Task: estimate the ML-r2SCAN+U result for tetragonal CrCuTeO6 (P4_2nm, tetragonal).
Answer: modulus of rigidity 91 GPa